Surrogate-model predictions

compound; symmetry; system; theory; migration barrier [eV]
ZrO2; P4_2/nmc, no. 137; B_i migration, tetragonal, 1+ charge state; ML-predicted DFT (r2SCAN); 1.14
SiC; P6_3mc, no. 186; diffusion of the Mn_Si-V_Si complex, 4H, 1- charge state; surrogate hybrid DFT (HSE06); 4.68